Surrogate-model predictions

According to surrogate r²SCAN+rVV10, Fm-3m SrF2(111) on Pnma SnS(100) has a work of separation of 0.26 J/m².
According to surrogate r²SCAN+rVV10, the Ta(111)/Pa(110) interface has a work of separation of 4.25 J/m².
At the surrogate r²SCAN+rVV10 level, the tetragonal MoO$_2$(001)/YCu$_5$(10-10) interface shows a work of separation of 2.79 J/m².
According to surrogate r²SCAN+rVV10, the Ir$_2$Si(001)/SrN$_2$O$_6$(110) interface (remark: this method failed a lab check: work of separation) has a work of separation of 0.84 J/m².